Machine-learning estimates for real and hypothetical materials (not calculations).

- Al2 Be1 Ge1 Sb4 (P-1), temperature: 300: ML-r²SCAN average lattice thermal conductivity κ_L at 300 K without isotope scattering (Boltzmann transport equation, r2SCAN) 37 W/(m·K)